crystal & space group & system & method & remark & formation energy with Fermi level at valence band top (charge 0) [eV] \\
\hline
Ca6Bi2AsP & P21/c, No. 14 & Co_{Ca}, defect formation energy minimized over growth conditions & ML-r2SCAN+rVV10 with HSE06 band edges & further charges may be stable & 2.09 \\
InGa7As8 & F-43m, No. 216 & P_{As}, defect formation energy minimized over growth conditions & ML-r2SCAN with HSE06 band edges & further charges may be stable & 0.03 \\